Surrogate-model predictions

* monoclinic HfO<sub>2</sub> (P2<sub>1</sub>/c), (Fe<sub>Hf</sub> + Sr<sub>Hf</sub>) complex: ML-estimated HSE (remark: shallow levels aren't counted) double donor level (2+/+) above E<sub>v</sub> 0.19 eV